The (111) surface of KAcTe2 (space group Fd-3m) was studied in ML-r2SCAN meta-GGA, where its surface energy equals 0.42 J/m2. A dilute Po solute in La (space group P63/mmc) was studied in ML-r2SCAN meta-GGA, where its heat of solution from its element equals -1.96 eV. Ge4As2Te7(0001) (R-3m)/K3As(0001) (P6_3/mmc) was studied in ML-r2SCAN+rVV10 with HSE06 band edges, where its valence offset (film less substrate) equals 0.16 eV. Zn2Be3Te5 (space group Cmc21) was studied in ML-r2SCAN meta-GGA, where its hole mass equals 0.52 m_e. Within ML-HSE06 hybrid DFT, a Ge_Se center in Mg2GeSe4 (space group #62) (remark: further charges may be stable) is found to have a transition level above valence band (0/-1) of 1.90 eV. Within ML-HSE06 hybrid DFT, Sc2CuAl (space group #225) is found to have an estimated band gap of 0.00 eV. the interface of Hg0.125Zn0.8125Mg0.0625Se with Al0.8125In0.1875As, pseudomorphic on GaAs(110) was studied in ML-HSE06 with spin–orbit coupling (remark: this method failed a lab check), where its electron barrier from the first layer into the second equals 0.35 eV. Within ML-r2SCAN+rVV10, KRbCo2Ge2Te3 (space group #15) is found to have an estimated band gap of 0.51 eV. Within ML-r2SCAN meta-GGA, Ca2WO6 (space group #136) is found to have an estimated band gap of 2.23 eV. Within ML-r2SCAN meta-GGA, LiAgHfO3 (space group #161) is found to have an electronic permittivity by r2SCAN of 4.70. amorphous P25Ta7Se60Te8 was studied in ML-r2SCAN+rVV10 (remark: a learned potential made the glass), where its Young's modulus equals 17.5 GPa. Within ML-r2SCAN with HSE06 band edges, a N_Ti center in MgTiN2 (space group #62) (remark: further charges may be stable) is found to have a transition level above valence band (+1/0) of 0.97 eV.